Rough figures, taken from calculations and perturbed at random

Crystal  Space group  Case  Theory  Remark  Result
rutile SnO2  -  Mg on Sn's site  approximate HSE06  -  0/-1 charge-state transition energy above the VBM 1.46 eV
zircon (ZrSiO4)  -  O vacancy  approximate HSE06  -  -1/-2 thermodynamic level (from VBM) 6.2 eV
AlN  P63mc  substitutional Ge on the Al sublattice diffusing with a Al vacancy in charge state -2, wurtzite  approximate r2SCAN  -  diffusion barrier (within the (0 0 1) plane) 2.41 eV
β-SiC  -  V_Si vacancy beside a N_C substitution  approximate HSE06  v_Si can rearrange into a lower defect  binding energy of the pair in charge state -1 2.39 eV
zinc-blende CdTe  -  F on Te's site  approximate HSE06  -  (+1/-1) level measured from the valence band maximum 1 eV
HfSiO4  I41/amd  Fe interstitial in charge state 0, zircon-type, unpaired electrons: 2  approximate r2SCAN  -  activation energy for migration (along [0 0 1]) 0.25 eV
ZnS  -  -1 state of interstitial As atoms, zinc-blende  approximate HSE06  -  migration enthalpy (in all three dimensions) 0.46 eV
BAs  F-43m  interstitial Mn diffusion, zinc-blende, charge 0, unpaired electrons: 3  approximate HSE06  -  rate-limiting migration barrier (in all three dimensions) 2.04 eV
SiO2  P3221  diffusing F interstitials, q = -1, α-quartz  approximate r2SCAN  -  migration barrier (along [0 0 1]) 0.43 eV
monoclinic ZrO2  -  C on O's site next to Y on Zr's site  approximate HSE06  -  ε(-1/-3) − E_V 3.19 eV
HfZrO4  Pc  missing O atom, an ordered alloy  approximate HSE06  -  position of the +2/+1 level above the VBM 3.63 eV
beta-Si3N4  P63/m  C occupying one Si site and an interstitial H atom side by side  approximate HSE06  -  binding energy of the pair in charge state -3 1.28 eV
beta-Ga2O3  C2/m  one S atom in place of a host O atom and the S-on-O substitution side by side  approximate HSE06  -  +2/0 charge-state transition energy above the VBM 2.26 eV
wurtzite GaN  -  F in place of one N atom paired with substitutional Fe on the Ga sublattice  approximate HSE06  -  binding energy associated with F_N(+2) + Fe_Ga(-1) → F_N–Fe_Ga(+1) 1.58 eV
α-Al2O3  -  Zn_Al substitutional defect paired with substitutional C on the O site at nearest-neighbour distance  approximate HSE06  C_O–Zn_Al(-2) is lower with its parts further apart  defect-pair binding energy for C_O(-1) + Zn_Al(-1) → C_O–Zn_Al(-2) -0.24 eV
monoclinic HfO2  P21/c  Si on Hf's site next to a vacancy of O  approximate HSE06  -  transition level above valence band (0/-1) 4.53 eV
diamond cubic Si  Fd-3m  Sn on Si's site next to interstitial Co  approximate HSE06  -  neutral-state association energy -0.61 eV
GaSb  F-43m  interstitial N diffusion, zinc-blende, charge -1  approximate r2SCAN  r2SCAN's barrier changed by -0.35 eV from the smaller supercell to the larger, so it may not be converged in the cell's size; The final single points moved r2SCAN's barrier by +0.31 eV, so it depends on the k-points, or on which electronic state a run finds  kinetic barrier to long-range diffusion (in all three dimensions) 1.35 eV
2H-MoS2  P63/mmc  O at a site normally held by S as a nearest neighbour of N on the S sublattice  approximate HSE06  -  Fermi-level-dependent binding energy at the conduction band's bottom 0.11 eV
c-BN  -  V_B defect paired with the H interstitial at nearest-neighbour distance  approximate HSE06  -  binding energy of the complex formed via v_B(0) + H_i(+1) → v_B–H_i(+1) 3.36 eV
InGaZnO4  P2/m  nearest-neighbour pair of the Sn-on-Ga substitution and Sn at a site normally held by Ga, an ordered alloy  approximate HSE06  -  binding energy of the pair in charge state +2 -0.46 eV
hexagonal La2O3  -  F_O–V_O complex carrying total charge +1  approximate HSE06  At the highest saddle the closed shell isn't the lowest electronic state; In r2SCAN a state with 2 unpaired electrons is lower at the lowest form or the saddle, and no path was calculated in it  activation energy for migration (within the (0 0 1) plane) 1.76 eV
cuprite Cu2O  -  Cl on O's site next to Zn on Cu's site  approximate HSE06  -  location of ε(+1/0) above the valence band edge 0.38 eV
sinoite (Si2N2O)  -  nearest-neighbor pair of a vacancy on the oxygen site and aluminum substituting for silicon  approximate HSE06  -  pair binding energy (Al_Si(-1) + v_O(+2) → Al_Si–v_O(+1)) 1.78 eV